Surrogate-model predictions for known or invented materials:

[ML-hybrid DFT (HSE06)] C11H13CuNO6 [P-1]: predicted energy gap = 3.82 eV
[ML-r2SCAN+rVV10] cubic AlAs(110) with an orthorhombic K2Se3(010) overlayer (remark: this method failed a lab check): separation work = 0.55 J m-2
[ML-DFT (r2SCAN)] tungsten containing dissolved thallium at 800 kelvin: grain boundary segregation free energy = -1.86 eV
[ML-HSE06 with spin–orbit coupling] interface of InGaP (In fraction 0.75) with AlAsSb (Sb fraction 0.3125) (substrate: InP(001)) (remark: this method failed a lab check): ΔE_c (AlAs0.6875Sb0.3125 relative to In0.75Ga0.25P) = 0.43 eV
[ML-DFT (r2SCAN)] Y7Ti6Ge6WN2O3(112) surface [I4/m]: work function Φ = 3.25 eV
[ML-HSE06 with spin–orbit coupling] interface of GaAs with In0.0625Al0.9375As0.9375Sb0.0625 (substrate: InP(001)) (remark: this method failed a lab check): ΔE_c (In0.0625Al0.9375As0.9375Sb0.0625 relative to GaAs) = 0.44 eV
[ML-DFT (r2SCAN)] ZrPd3 on ZnO(000-1): interfacial energy = -0.18 J m-2
[ML-r2SCAN+rVV10 with HSE06 band edges] CaCu5-type ThIr5(0001)/cubic InSb(111)A interface (remark: this method failed a lab check): n-type Schottky barrier = -0.04 eV
[ML-HSE06 with spin–orbit coupling] interface of In0.1875Al0.8125As0.8125Sb0.1875 with In0.125Al0.375Ga0.5As (substrate: GaAs(110)) (remark: this method failed a lab check): ΔE_c (In0.125Al0.375Ga0.5As relative to In0.1875Al0.8125As0.8125Sb0.1875) = 0.26 eV
[ML-DFT (r2SCAN)] Al10ZnGa2Co5Sn6 [P-42_1m]: predicted energy gap = 0.00 eV
[ML-r2SCAN+U] nickel metasilicate (NiSiO3) [R-3], (10-14) facet, from the bulk band edges: VBM depth below vacuum = 7.70 eV
[ML-r2SCAN with hybrid band edges] Ge0.6Ca0.4O1.6 gate dielectric on monolayer MoS2 (remark: a learned potential made the glass; this method failed a lab check): electron barrier height = 1.75 eV
[an ML model of a learned potential] amorphous Si–Ta–O (25.1 at.% Si, 7.1 at.% Ta and 67.8 at.% O): density = 3.27 g/cc
[an ML model of a calculation of effective masses (r2SCAN on HSE06+D3's structure, without spin-orbit coupling)] Ba3Ga2Si2Se7 [P-1]: direction-averaged hole mass = 1.41 mₑ
[ML-PBEsol+U] YSc7Ni4O16 [P-4c2]: low-frequency dielectric constant = 18.1
[ML-r2SCAN+rVV10 with HSE06 band edges] monoclinic HfO2(110) covered by tetragonal LaCuOSe(102): ΔE_v (LaCuOSe relative to HfO2) = 2.81 eV
[ML-r2SCAN+U] RaMn2F6 [P-31m], (2-1-11) surface, from the bulk band edges: VBM depth below vacuum = 5.41 eV
[ML-hybrid DFT (HSE06)] amorphous Te–Y–Sc–O (19.8 at.% Te, 13.7 at.% Y, 2.5 at.% Sc and 64 at.% O) (remark: a learned potential made the glass): predicted bandgap energy with band tails included = 3.89 eV
[ML-r2SCAN with HSE06's shift] amorphous Si–Ca–Al–B–O (12.7 at.% Si, 11.1 at.% Ca, 9.9 at.% Al, 6 at.% B and 60.3 at.% O) (remark: a learned potential made the glass; this method failed a lab check): predicted Tauc optical gap = 6.47 eV
[ML-r2SCAN+rVV10] TlGdTe2 [R-3m], (10-14) surface, from the bulk band edges: VBM depth below vacuum = 4.04 eV
[ML-r2SCAN+rVV10] C16H16N2O2Pd [P2_1/c]: K_0 = 13.1 GPa
[ML-r2SCAN+rVV10 with HSE06 band edges] Al(111) on YVO4(100) (zircon structure): n-type Schottky barrier = 0.24 eV
[ML-r2SCAN+U] samarium monoaluminate perovskite: formation energy from the elements = -3.70 eV atom⁻¹
[ML-r2SCAN+rVV10] cubic LaAlO3(100) with an orthorhombic PtSi(011) overlayer (remark: this method failed a lab check): separation work = 1.92 J m-2
[ML-r2SCAN with HSE06 band edges] HfNi2Ga on SiGe(001) (remark: this method failed a lab check): n-type Schottky barrier = 0.57 eV
[ML-r2SCAN with HSE06 band edges] BP(110)/VRh3 interface (remark: this method failed a lab check): n-type Schottky barrier = 1.38 eV
[ML-r2SCAN+rVV10] C9H12N2O [P21]: formation energy from the elements = -0.15 eV atom⁻¹
[ML-r2SCAN+rVV10] Rh(001) on ZrO2(100) (polar orthorhombic hafnia structure) (remark: this method failed a lab check): ideal work of separation (W_sep) = 1.85 J m-2
[ML-r2SCAN+rVV10 with HSE06 band edges] tetragonal TlInSe2(110) covered by cubic InAs(100): ΔE_v (InAs relative to TlInSe2) = 0.48 eV
[ML-DFT (r2SCAN)] gallium oxide hydroxide (GaO(OH)) [Pmn2_1], (100) facet: specific surface energy = 0.89 J m-2
[ML-r2SCAN with HSE06 band edges] CdZn7S8 [F-43m], Cd_Zn center, growth conditions giving the lowest defect formation energy (remark: further charges may be stable): ΔH_f (E_F = E_VBM + E_g/2) = 0.05 eV
[ML-DFT (r2SCAN)] Sr2NiPt3Si4 [P-4m2]: formation energy from the elements = -0.87 eV atom⁻¹